Ga<sub>2</sub>Sc<sub>5</sub>Ge (I4/mcm) by ML-DFT-r2SCAN => electrical resistivity at 300 K 117 micro-ohm cm
Ga<sub>2</sub>TlHf<sub>2</sub>Si<sub>6</sub>B (P1) by ML-DFT-r2SCAN => electrical resistivity at 300 K 29.1 micro-ohm cm
Hf2TcNi24RuPt5 (C2/m) by ML-DFT-r2SCAN => electrical resistivity at 300 K 22.7 micro-ohm cm
Ti<sub>7</sub>Ta<sub>5</sub>Zr<sub>7</sub>N<sub>17</sub> (I4mm) by ML-DFT-r2SCAN => electrical resistivity at 300 K 31.9 micro-ohm cm
Ta<sub>2</sub>In<sub>2</sub>Sc<sub>2</sub>N<sub>3</sub> (P-3m1) by ML-DFT-r2SCAN => electrical resistivity at 300 K 35.0 micro-ohm cm
Co<sub>2</sub>InBe<sub>2</sub>Ho (P6<sub>3</sub>/mmc) by ML-DFT-r2SCAN => electrical resistivity at 300 K 49 micro-ohm cm
Ti<sub>4</sub>C<sub>3</sub>S (C2/c) by ML-DFT-r2SCAN => electrical resistivity at 300 K 23.8 micro-ohm cm
NbTi<sub>3</sub>Ge<sub>2</sub> (P-62m) by ML-DFT-r2SCAN => electrical resistivity at 300 K 44.4 micro-ohm cm